Throughout this document, values are a machine-learned model's estimates of what the named functional would produce, not calculations or measurements. Some random noise has been added.

The table lists the ML-estimated HSE06 association energy (energy released on pairing, with all species neutral) for a complex of Zr occupying one Si site and substitutional Re on the Si site at nearest-neighbour separation in SiGe, ordered as zinc blende (the real alloy is random) as about 0.5 eV.
Based on ML-estimated HSE06, the pairwise binding energy for Nb substituting for Ge and Na on the Ge sublattice side by side in germanium (remark: all defects neutral) is estimated at 2.6 eV.
In the case of the defect in Si (Fd-3m) made by adding interstitial Pt to a cluster of three Ga substituted next to a vacancy (remark: all defects neutral), the stepwise interstitial binding energy from ML-estimated HSE06 is 3.5 eV.
For the pair binding energy (energy of the isolated neutral defects minus that of the neutral pair) of the nearest-neighbour pair of a single Zr interstitial and an interstitial Ta atom in Si, ML-estimated HSE06 yields 1.5 eV.
What does ML-estimated HSE06 give for the defect-pair binding energy (all species neutral, positive for attraction) of the first-neighbour pair formed by Sn occupying one Ge site and the Na_Ge substitutional defect in SiGe? about 0.43 eV.
Note that the ML-estimated HSE06 binding energy (neutral pair relative to its separate neutral parts, positive if bound) for Ge containing one Li atom in an interstitial position and an extra Ta atom between lattice sites as nearest neighbours is 1.3 eV.
The pair dissociation energy (energy needed to split the neutral pair into isolated neutral defects) that ML-estimated HSE06 assigns to a vacant Ge site and the Nb_Si substitutional defect side by side in SiGe is 2.7 eV.
What does ML-estimated HSE06 give for the binding energy (neutral pair relative to its separate neutral parts, positive if bound) of one Pd atom in place of a host Si atom next to one F atom in an interstitial position in silicon? 2.0 eV.
Estimated binding energy (energy released when two neutral defects form a neutral pair) for interstitial Mo next to the Bi-on-Si substitution in silicon (ML-estimated HSE06): about 0.2 eV.
The stepwise interstitial binding energy obtained with ML-estimated HSE06 for the Mo_i defect added to a complex of one vacancy and three P on adjoining lattice sites in germanium (remark: all defects neutral) is about 3.5 eV.
